Estimates, from a fitted model

Columns: ML-estimated incompressibility [GPa]; ML-estimated elastic modulus E [GPa]; ML-estimated melting point [K]; ML-estimated total thermal conductivity [W/mK]; ML-estimated atomic volume [Å³ per atom]
Nb3Ni0.4Pt0.6 | 225 250 2016 8.5 16.8
V2S2O9 | 43.8 110 951 5.01 11.7
SbBrO | 25.0 37 663 1.48 23
AlSn5Ce | 59 75 1027 19.4 26
C0.9975Al0.0025 | 439 1100 2376 1822 5.7
Rb4I6Pb | 10.0 14 780 0.377 46
KCrMoO6 | 29.6 36 961 1.95 15.6
Sr0.0018Zn0.96Cu0.0282CPb0.01O3 | 125 130 1131 3.34 9.6
V0.14Nb0.86 | 163 90 2281 30.3 17.6
BaRhP3 | 77 110 1537 8.8 20
HfTi6Si2C5 | 185 340 2608 30.4 12.1
F2 | 4.01 9 78.0 2.33 15.2
Si3Co5 | 208 260 1584 12.8 11.1
GaMnO2 | 136 140 1744 12.4 11.8
Ir0.95Os4Pb0.05 | 385 616 2978 67 14.1
AsC2 | 33.8 67 938 39.4 15.2